Estimated by a model fitted to DFT

crystal, functional, remark, work of separation [J/m²]
film of orthorhombic NiGe(011) on hexagonal ZnO(101̄0), estimated r2SCAN+rVV10, this method failed a lab check: work of separation, 1.85
film of hexagonal LaGa₂(101̄1) on cubic LuPd(110), estimated r2SCAN+rVV10, -, 1.97
film of monoclinic NbAs₂(201̄) on L12 CuAu₃(100), estimated r2SCAN+rVV10, -, 2.27
film of fcc Pb(110) on rhombohedral RbIO₃(112̄0), estimated r2SCAN+rVV10, this method failed a lab check: work of separation, 0.38
film of trigonal PtSe₂(0001) on tetragonal Nb₄O₅(201), estimated r2SCAN+rVV10, -, 1.17
C2/c ZrMo2O8(11-1) on P-3m1 ZrS2(0001), estimated r2SCAN+rVV10, -, 0.26
film of rhombohedral BaGeF₆(112̄0) on hexagonal BeO(112̄0), estimated r2SCAN+rVV10, -, 0.42
P6/mmm ThNi2(10-10) on I4/mmm Bi2O2Te(101), estimated r2SCAN+rVV10, this method failed a lab check: work of separation, 2.08
R-3m PdCoO2(01-15) on Fm-3m MgS(100), estimated r2SCAN+rVV10, this method failed a lab check: work of separation, 1.59
film of trigonal SrMg₂N₂(0001) on rhombohedral Sb₂TeSe₂(0001), estimated r2SCAN+rVV10, -, 0.48
film of tetragonal Y₂BiO₂(103) on fcc Co(100), estimated r2SCAN+rVV10, -, 1.88
film of cubic SrMg(110) on tetragonal CuInSe₂(101), estimated r2SCAN+rVV10, this method failed a lab check: work of separation, 1.68
Pm-3m LaSn3(100) on Fm-3m AgCl(100), estimated r2SCAN+rVV10, this method failed a lab check: work of separation, 1.13
film of rhombohedral KErTe₂(101̄4) on tetragonal CuGaSe₂(110), estimated r2SCAN+rVV10, -, 0.41
film of cubic Fe(100) on hexagonal SrPd₅(101̄0), estimated r2SCAN+rVV10, -, 3.28
Cmc21 Rb2S3(110) on Fm-3m GeTe(111), estimated r2SCAN+rVV10, -, 0.45